Estimated by a model fitted to DFT

P6/mmm NbB2 (0001) on Pnma SnSe (100) was studied in estimated r2SCAN+rVV10 (remark: this method failed a lab check: work of separation), where its work of separation (WoS) equals 2.4 J/m².